Estimated by a model fitted to DFT

[ML-predicted HSE06] bixbyite In2O3, extra, interstitial Fe atom next to an extra, interstitial O atom: fixed-charge binding energy for Fe_i(+2) + O_i(+1) → Fe_i–O_i(+3) = 0.15 eV
[ML-estimated HSE06] 4H-SiC (P63mc), As on the C site next to Be at a C site: binding energy (positive if they attract) (between neutral defects) = 3.06 eV
[estimated HSE06] wurtzite AlN (P63mc), complex of the Ge_Al substitutional defect and Fe substituting for Al at nearest-neighbour separation: charge-neutral pair binding energy = 2.46 eV
[surrogate HSE06] monoclinic HfO2, one Mo atom in place of a host Hf atom with substitutional Si on the Hf site as its nearest neighbour: binding energy (positive if they attract) (Mo_Hf(+2) + Si_Hf(0) → Mo_Hf–Si_Hf(+2)) = 0.7 eV
[surrogate HSE06] sapphire (Al2O3), single F interstitial and Y on the Al sublattice on neighbouring sites: binding energy (Fermi level at the conduction band's bottom) = 0.7 eV
[estimated HSE06] InGaZnO4 (P2/m), Ca_In-Sn_Ga pair, an ordered alloy: binding energy (attraction positive) for Ca_In(-1) + Sn_Ga(+1) → Ca_In–Sn_Ga(0) = 0.33 eV
[estimated HSE06] wurtzite GaN, As substituting for Ga paired with Ba at a site normally held by Ga at nearest-neighbour distance: association energy for As_Ga(+2) + Ba_Ga(-1) → As_Ga–Ba_Ga(+1) = 1.27 eV
[ML-predicted HSE06] zinc-blende GaAs (F-43m), vacancy on the As site beside substitutional Ge on the Ga sublattice: binding energy (positive if they attract) (Ge_Ga(+1) + v_As(-1) → Ge_Ga–v_As(0)) = 0.74 eV